A fitted model's guesses for possibly hypothetical materials.

With ML-r2SCAN, we obtain for triclinic Zr3Ta2Al10 in P-1, triclinic a Young modulus of 214 GPa.
Calculations on Mg17Si12 in I-43m with ML-r2SCAN yield a Young modulus of 80 GPa.
With ML-r2SCAN+U, we obtain for monoclinic InOF in P2/m, monoclinic a Young modulus of 131 GPa.
With ML-r2SCAN+rVV10, we obtain for triclinic ScAs2PdRuPt in P-1, triclinic a Young modulus of 136 GPa.
With ML-r2SCAN+rVV10, we obtain for C10H8Br2N2Pd in P21 a Young modulus of 13.0 GPa.
With ML-r2SCAN+U, we obtain for hexagonal Zn2C3O8 in P63mc, hexagonal a Young modulus of 95 GPa.
With ML-r2SCAN, we obtain for tetragonal YTiNbO6 in I4, tetragonal a Young modulus of 167 GPa.
With ML-r2SCAN, we obtain for hexagonal Hf4PdAgGa2 in P63/mmc, hexagonal a Young modulus of 116 GPa.
Calculations on rhombohedral ZrCu2In5 in R-3m, rhombohedral with ML-r2SCAN yield a Young modulus of 101 GPa.
With ML-r2SCAN+rVV10, we obtain for rhombohedral Bi2TeBr in R-3m, rhombohedral a Young modulus of 29.9 GPa.
With ML-r2SCAN+U, we obtain for VAlSiO5 in Pnnm a Young modulus of 213 GPa.
With ML-r2SCAN+rVV10, we obtain for orthorhombic Cs2O in Pnma, orthorhombic a Young modulus of 18.1 GPa.
With ML-r2SCAN, we obtain for Li3AgO2 in Ibam a Young modulus of 118 GPa.
With ML-r2SCAN, we obtain for tetragonal Al2RhNi5 in P4/mmm, tetragonal a Young modulus of 250 GPa.
With ML-r2SCAN, we obtain for cubic Fe3Ga4Ge3 in Im-3m, cubic a Young modulus of 136 GPa.
With ML-r2SCAN, we obtain for orthorhombic Na2ZnSi in Amm2, orthorhombic a Young modulus of 44.1 GPa.
Calculations on tetragonal TbAgTeS in P-421m, tetragonal with ML-r2SCAN+rVV10 yield a Young modulus of 75 GPa.
With ML-r2SCAN, we obtain for hexagonal Zr3AuIrCuSi3 in P-6, hexagonal a Young modulus of 220 GPa.
With ML-r2SCAN, we obtain for rhombohedral Ni3Pt5 in R-3m, rhombohedral a Young modulus of 257 GPa.
With ML-r2SCAN, we obtain for triclinic SrLi6TaGeNO7 in P-1, triclinic a Young modulus of 148 GPa.
With ML-r2SCAN, we obtain for rhombohedral BaGe(BO3)2 in R-3, rhombohedral a Young modulus of 138 GPa.
With ML-r2SCAN, we obtain for tetragonal SrPdYGa2 in I-4m2, tetragonal a Young modulus of 56 GPa.
Calculations on Mg4Ti9W2C3N18 in Immm with ML-r2SCAN yield a Young modulus of 328 GPa.
With ML-r2SCAN, we obtain for monoclinic BaCaPt2Ag in Cm, monoclinic a Young modulus of 67 GPa.